{"formula": "Sn3O4Br4", "sg": "C2/c, #15", "xc": "ML-r2SCAN", "clamped-ion permittivity ε∞ computed with the r2SCAN functional": 3.89}
{"formula": "InAlW2O8", "sg": "P-3m1, #164", "xc": "ML-HSE06", "ion-clamped dielectric constant": 3.19}
{"formula": "Li2ZrWN4", "sg": "Pc", "xc": "ML-r2SCAN", "clamped-ion permittivity ε∞ computed with the r2SCAN functional": 6.29}
{"formula": "BaThSb2", "sg": "R-3m, #166", "xc": "ML-r2SCAN", "ion-clamped dielectric constant": 14.1}
{"formula": "SrZnSi2O6", "sg": "C2/c, #15", "xc": "ML-HSE06", "ion-clamped dielectric constant": 2.91}
{"formula": "BaSiF5", "sg": "P212121, #19", "xc": "ML-HSE06", "ion-clamped dielectric constant": 2.17}
{"formula": "La3CuO2Se3", "sg": "Pnma, #62", "xc": "ML-r2SCAN", "ion-clamped dielectric constant": 7.35}
{"formula": "Ga3VO6", "sg": "P-1, #2", "xc": "ML-HSE06", "ion-clamped dielectric constant": 3.86}
{"formula": "CuSc2GaO5", "sg": "P-6m2, #187", "xc": "ML-HSE06", "ion-clamped dielectric constant": 4.14}
{"formula": "Sr8CdHgAs4S4", "sg": "Fmmm, #69", "xc": "ML-r2SCAN and HSE06", "ion-clamped dielectric constant": 6.63}
{"formula": "ZrVGe2O7", "sg": "C2, #5", "xc": "ML-r2SCAN+U and HSE06", "ion-clamped dielectric constant": 3.66}
{"formula": "HfPS3", "sg": "C2/m", "xc": "ML-HSE06", "ion-clamped dielectric constant": 6.66}
{"formula": "SrAlPS", "sg": "R3m, #160", "xc": "ML-r2SCAN", "clamped-ion permittivity ε∞ computed with the r2SCAN functional": 5.75}
{"formula": "Rb2HgPdCl6", "sg": "I4/mmm, #139", "xc": "ML-r2SCAN and r2SCAN+rVV10", "ion-clamped dielectric constant": 4.30}
{"formula": "SrCa5S6", "sg": "Cm, #8", "xc": "ML-HSE06", "ion-clamped dielectric constant": 4.44}
{"formula": "ZnGa2Te2S2", "sg": "P1, #1", "xc": "ML-HSE06", "ion-clamped dielectric constant": 6.95}